Values estimated by a neural network for known or invented materials:

ML-r2SCAN with HSE06 band edges run on PdTe/AlGaN2(000-1) (remark: this method failed a lab check) finished: barrier height Φ_Bn = 2.89 eV
ML-r2SCAN with HSE06 band edges run on Nb5Te4/Si(100) (remark: this method failed a lab check) finished: barrier height Φ_Bn = 0.44 eV
ML-r2SCAN with HSE06 band edges run on MgRh on Si(001) (remark: this method failed a lab check) finished: barrier height Φ_Bn = 0.53 eV
ML-r2SCAN with HSE06 band edges run on CuS2/Ge(111) (remark: this method failed a lab check) finished: barrier height Φ_Bn = 0.38 eV
ML-r2SCAN with HSE06 band edges run on ZrSi2 on c-BN(001) (remark: this method failed a lab check) finished: barrier height Φ_Bn = 3.22 eV
ML-r2SCAN with HSE06 band edges run on Pt3Ga/SiGe(100) (remark: this method failed a lab check) finished: barrier height Φ_Bn = 0.84 eV
ML-r2SCAN with HSE06 band edges run on TaAl3/BAs(001) (remark: this method failed a lab check) finished: barrier height Φ_Bn = 1.14 eV
ML-r2SCAN with HSE06 band edges run on Y5Ge3 on InGaP2(001) (remark: this method failed a lab check) finished: barrier height Φ_Bn = 0.56 eV
ML-r2SCAN with HSE06 band edges run on Ti5Ge3/H-terminated diamond(110) (remark: this method failed a lab check) finished: barrier height Φ_Bn = 4.91 eV
ML-r2SCAN with HSE06 band edges run on Hf2Au/GaN(10-10) (remark: this method failed a lab check) finished: barrier height Φ_Bn = 0.62 eV
ML-r2SCAN with HSE06 band edges run on AuPb3/diamond(111) (remark: this method failed a lab check) finished: barrier height Φ_Bn = 4.03 eV
ML-r2SCAN with HSE06 band edges run on ZrIr2/AlSb(110) (remark: this method failed a lab check) finished: barrier height Φ_Bn = 0.85 eV
ML-r2SCAN with HSE06 band edges run on Sb/N-terminated diamond(100) (remark: this method failed a lab check) finished: barrier height Φ_Bn = 3.24 eV
ML-r2SCAN with HSE06 band edges run on ScB2/AlGaN2(000-1) (remark: this method failed a lab check) finished: barrier height Φ_Bn = 0.21 eV
ML-r2SCAN with HSE06 band edges run on ScAs/AlN(10-10) (remark: this method failed a lab check) finished: barrier height Φ_Bn = 2.54 eV
ML-r2SCAN with HSE06 band edges run on Mo3Ga on InGaAs2(110) (remark: this method failed a lab check) finished: barrier height Φ_Bn = -0.13 eV
ML-r2SCAN with HSE06 band edges run on AuAl2/Ge(110) (remark: this method failed a lab check) finished: barrier height Φ_Bn = 0.67 eV
ML-r2SCAN with HSE06 band edges run on ErAu2 on ZnS(001) (remark: this method failed a lab check; 4f levels left out) finished: barrier height Φ_Bn = 0.76 eV
ML-r2SCAN with HSE06 band edges run on Nb5Si3/6H-SiC(0001) (remark: this method failed a lab check) finished: barrier height Φ_Bn = 1.03 eV
ML-r2SCAN with HSE06 band edges run on ScP on BAs(001) (remark: this method failed a lab check) finished: barrier height Φ_Bn = 1.14 eV
ML-r2SCAN with HSE06 band edges run on Zr3Ga2/GaN(0001) (remark: this method failed a lab check) finished: barrier height Φ_Bn = 0.49 eV
ML-r2SCAN with HSE06 band edges run on WGe2/SiGe(100) (remark: this method failed a lab check) finished: barrier height Φ_Bn = 0.72 eV
ML-r2SCAN with HSE06 band edges run on YZn3/Si(111), with Sc segregated at the interface (remark: this method failed a lab check) finished: barrier height Φ_Bn = 0.25 eV
ML-r2SCAN with HSE06 band edges run on YPt2/H-terminated diamond(111) (remark: this method failed a lab check) finished: barrier height Φ_Bn = 3.85 eV
ML-r2SCAN with HSE06 band edges run on Ta5Si3 on N-terminated diamond(111) (remark: this method failed a lab check) finished: barrier height Φ_Bn = 1.17 eV
ML-r2SCAN with HSE06 band edges run on PdSi/GaN(000-1) (remark: this method failed a lab check) finished: barrier height Φ_Bn = 0.78 eV
ML-r2SCAN with HSE06 band edges run on Nb3Ir on Si(001) (remark: this method failed a lab check) finished: barrier height Φ_Bn = 0.40 eV
ML-r2SCAN with HSE06 band edges run on NbIr/AlN(000-1) (remark: this method failed a lab check) finished: barrier height Φ_Bn = 2.22 eV
ML-r2SCAN with HSE06 band edges run on Sr5Ge3/c-BN(001) (remark: this method failed a lab check) finished: barrier height Φ_Bn = 3.28 eV
ML-r2SCAN with HSE06 band edges run on TaPt3/GaSb(100) (remark: this method failed a lab check) finished: barrier height Φ_Bn = 0.43 eV
ML-r2SCAN with HSE06 band edges run on RuB2/GaSb(100) (remark: this method failed a lab check) finished: barrier height Φ_Bn = 0.32 eV
ML-r2SCAN with HSE06 band edges run on ZrPt3/GaN(0001) (remark: this method failed a lab check) finished: barrier height Φ_Bn = 1.32 eV